According to ML-HSE06 hybrid DFT, Pt3SiO8 (C2/m) has a heat of formation of -0.99 eV atom⁻¹.